Estimated by a model fitted to DFT

- Si (Fd-3m), vacancy-mediated tungsten diffusion, diamond-cubic, on Si's site, paired with a vacancy of Si, charge -2: ML-predicted HSE06 migration barrier 2.11 eV
- wurtzite ZnO, nearest-neighbor pair of Cu replacing a Zn atom and a Cu atom occupying a Zn site: ML-predicted HSE06 complex binding energy, Cu_Zn(0) + Cu_Zn(+1) → Cu_Zn–Cu_Zn(+1) 0.22 eV